Read every value below as a machine-learned estimate of what the stated method would give, not as a calculation or measurement. Some random noise has been added.

The ML-predicted r2SCAN+rVV10 number for the work of separation (relaxed separated slabs minus the joined interface, per unit area, with the impurity on its preferred side) of an overlayer of Zr (0001) on bixbyite-type Sc2O3 (110) with 3.7e14 S atoms per square centimetre at the buried interface (remark: this method failed a lab check: a work of adhesion's change between two substrates) is about 1.80 J m⁻².
As for the Pt (111)/O-terminated delafossite-type PtCoO2 (0001) interface after the addition of S at 0.86 monolayer coverage (remark: this method has passed no lab check, and failed one on pairs that react), the work of separation with ML-predicted r2SCAN+rVV10 comes out at 0.4 J m⁻².
ML-predicted r²SCAN impurity-modified work of separation for the In (101)/wurtzite-type ZnO (10-10) junction incorporating 1.2e15 S atoms per square centimetre (remark: not checked against measurements): 0.7 J m⁻².
ML-predicted r2SCAN+rVV10 puts the interfacial work of separation for Sr (001) on rock salt-type TiC (001) with 7.1e14 atoms/cm² of N between them (remark: this method has passed no lab check, and failed one on pairs that react) at about 1.21 J m⁻².
We report the ML-predicted r2SCAN+rVV10 relaxed work of separation (impurity left on the energetically preferred surface) for Ag (001) on SiO2 (111) (α-cristobalite type) with 1.3e15 atoms/cm² of S trapped beneath the film (remark: this method failed a lab check: a work of adhesion's change between two substrates) as 0.6 J m⁻².
ML-predicted r2SCAN+rVV10 interfacial work of separation for Cu (111) on Nb-terminated aluminium diboride-type NbB2 (0001) with 4.0 atoms of P per square nanometre where the two meet (remark: this method has passed no lab check, and failed one on pairs that react): about 2.9 J m⁻².
ML-predicted r²SCAN | Sn (100) bonded to Fe2P-type Pd2Si (11-21) with 11.3 N atoms per square nanometre in between (remark: not checked against measurements) | impurity-modified work of separation | 0.65 J m⁻²
At the ML-predicted r2SCAN+rVV10 level, the work of separation for Y (0001) on Ta-terminated CuAl2-type Ta2B (001) with 9.7 atoms of H per square nanometre between them (remark: this method has passed no lab check, and failed one on pairs that react) is 2.6 J m⁻².
